Approximate values from a learned model for real and hypothetical materials (not first-principles results).

| formula | space group | functional | result |
|---|---|---|---|
| NaOF | Pca21 | ML-HSE | electronic permittivity 1.90 |
| InYO3 | P63/mmc | ML-B3LYP | electronic permittivity 3.70 |
| C16H12CdN2O8 | P2/c | ML-HSE | electronic permittivity 2.91 |
| Ge3Sb4O12 | I-43d | ML-HSE | electronic permittivity 3.69 |
| V2W3O12 | Pbcn | ML-HSE | electronic permittivity 3.57 |
| LiAcVN3 | Cmcm | ML-HSE | electronic permittivity 8.0 |
| Ac2O2Te | I4/mmm | ML-HSE | electronic permittivity 5.54 |
| KBa8Li28HgBi15 | C2/c | ML-r²SCAN | electronic permittivity by r2SCAN 9.6 |
| Cd3HgO4 | R-3c | ML-r2SCAN and r2SCAN+rVV10 | electronic permittivity 6.12 |
| ThV3Mo3Se8 | P63/m | ML-r²SCAN | electronic permittivity by r2SCAN 15.4 |
| Sr4P2O | I4/mmm | ML-r2SCAN and r2SCAN+rVV10 | electronic permittivity 6.32 |
| Sr2La2Bi2As2O13 | P-1 | ML-r²SCAN | electronic permittivity 4.37 |
| Tl3Al2Br9 | P63/mmc | ML-HSE | electronic permittivity 3.81 |
| Hg2MgO2(SeO4) | P-1 | ML-r²SCAN | electronic permittivity 3.69 |
| CaMgVF6 | P-31c | ML-r2SCAN+U and HSE06 | electronic permittivity 2.05 |
| Cs7Mn2TlO8 | P21/c | ML-HSE06, on the structure from r2SCAN | electronic permittivity 3.39 |
| K2ZnSnSe4 | P4/nbm | ML-HSE | electronic permittivity 5.03 |
| GeAs4Se8 | F-43m | ML-HSE | electronic permittivity 12.5 |
| LiGaSi5As6 | Pc | ML-r²SCAN | electronic permittivity by r2SCAN 9.5 |
| CaMgAl4C4 | P2/m | ML-r²SCAN | electronic permittivity by r2SCAN 7.47 |
| C3H8MnN2O6 | R3 | ML-HSE | electronic permittivity 2.36 |
| Sn2UTeO7 | P21/c | ML-r²SCAN | electronic permittivity by r2SCAN 5.07 |
| K2HfO3 | Cmcm | ML-r²SCAN | electronic permittivity 2.98 |
| Ga4SnTe4 | Pa-3 | ML-r²SCAN | electronic permittivity 11.4 |